C₃H₇WNO₇ (P2₁2₁2₁, no. 19) by ML-r²SCAN+U+rVV10 shifted to the HSE06 gap -> E_onset (direct absorption, α = 1/μm) 5.3 eV
C6H6BeN8O4 (C2/c) by ML-r²SCAN+rVV10 shifted to the HSE06 gap -> E_onset (direct absorption, α = 1/μm) 4.7 eV
Rb2PdO2 (Immm) by ML-r²SCAN shifted to the HSE06 gap -> E_onset (direct absorption, α = 1/μm) 3.7 eV
C28H34P4 (P-1) by ML-r²SCAN+rVV10 shifted to the HSE06 gap -> E_onset (direct absorption, α = 1/μm) 4.1 eV